Estimates, from a fitted model

Columns: ML-estimated formation enthalpy [eV/atom]; ML-estimated Debye temperature [K]; ML-estimated thermal conductivity [W/(m K)]; ML-estimated tensile modulus [gigapascals]; ML-estimated hardness [HV]
HfAl1.33Zn1.67 | -0.44, 385, 43.4, 184, 410
FeCo2P | -0.41, 444, 9.6, 225, 705
ErSi2 | -0.56, 330, 27.8, 111, 410
Cd(ReO4)2 | -1.6, 194, 2.34, 31.1, 290
V3N2 | -1.0, 672, 23.4, 365, 1400
Ga2Cr | -0.12, 330, 12.1, 120, 360
NiRu3B4 | -0.35, 593, 30.2, 367, 1600
CdC2 (P42/mnm) | 0.64, 301, 11.4, 81, 508
Na2H2SeO5 | -1.4, 336, 1.51, 37.3, 130
Zn3NiO4 (Pmn2_1, no. 31) | -1.6, 434, 8.6, 132, 470
Cs2NaTbCl6 | -2.5, 190, 0.73, 28.2, 78
Mg2RuO4 | -2.2, 517, 6.0, 161, 1000
Cr4P3 | -0.53, 526, 5.8, 225, 1000
Na2NiF6 (Fm-3m, no. 225) | -2.3, 319, 2.21, 41.0, 210
K2SnF6 | -3.0, 257, 2.62, 34.3, 100
Ti0.48Fe1.52O3 | -2.1, 572, 5.9, 201, 800
Ti2Ge | -0.65, 484, 19.0, 216, 1100
Na5Sc3F14 | -3.7, 432, 3.05, 72, 200
NiBr3 | -0.56, 166, 1.74, 29.6, 110
Sr5O2(AsO4)2 | -2.8, 404, 2.24, 113, 527
Cs3Li3Y2Br12 | -2.1, 148, 0.474, 19.6, 74
NiO2 | -0.77, 472, 61, 136, 1100
Cs4S13Mo6 | -1.0, 214, 2.06, 51, 290
SrCu2 | -0.06, 222, 62, 53, 240
SrZn6S4O18 | -1.9, 387, 1.83, 76, 430
Tb4Mg3I6O24 | -1.8, 310, 1.26, 85, 450
Ti2Mn4Sn6Bi6O29 | -1.9, 378, 1.34, 146, 557
Sr3As2O8 (P2_1/c, no. 14) | -2.6, 387, 2.34, 103, 390
Nd6ZnH2O11 | -3.2, 373, 1.60, 143, 786
K3AlSe3 | -1.4, 184, 0.89, 21.5, 90
Zr5Ge4 | -1.0, 379, 10.2, 205, 900
KCl0.09I0.91 | -1.7, 134, 1.80, 15.3, 9